ML-r2SCAN+rVV10 gives Na2ZrU2Sn4Se13 (space group Fmm2) an estimated band gap of 0.2 eV.
ML-r2SCAN with HSE06's shift predicts that amorphous 66.7Ga2O3–21.7SnO2–11.7WO3 (mol%) (remark: a learned potential made the glass; this method failed a lab check) has an estimated Tauc gap of 3.6 eV.
an ML model of a learned potential predicts that amorphous 41.8Al2O3–42.6SiO2–15.6TiO2 (mol%) has a density of 2.7 g/cm³.
ML-r2SCAN with HSE06's shift predicts that amorphous S32Ge10Se58 (remark: a learned potential made the glass; this method failed a lab check) has an estimated Tauc gap of 1.8 eV.
ML-r2SCAN+rVV10 gives LiIrZnH6(210) surface (space group F-43m) a surface energy of 0.6 J/m².
ML-r2SCAN+rVV10 with HSE06 band edges predicts that nickel monoaluminide (110) on rock salt-type potassium chloride (001) has an electron barrier of 3.6 eV.
ML-HSE06 predicts that Y7TiW7SiO32 (space group P1) has an electronic permittivity of 4.6.
ML-r2SCAN+rVV10 predicts that calcium(111) covered by BaCu4S3(010), lattice match 2 (remark: this method failed a lab check) has a work of separation of 1.3 J/m².